Calculated results with some random noise added

Substitutional Ga on the Zr site immediately neighbouring a single N atom replacing O in monoclinic ZrO2 was studied in approximate HSE06, where its E(+3/+2) − E_VBM equals 1.76 eV.
Substitutional In on the Ge site next to the In-on-Ge substitution in diamond-cubic Ge [Fd-3m] was studied in approximate HSE06, where its transition level above valence band (0/-1) equals 0.09 eV.
Lithium in place of one aluminum atom in alpha-Al2O3 [R-3c] was studied in approximate HSE06, where its location of ε(0/-1) above the valence band edge equals 0.86 eV.
B substituting for C as a nearest neighbour of substitutional S on the C site in 4H-SiC was studied in approximate HSE06, where its +1/0 level relative to the VBM equals 3.59 eV.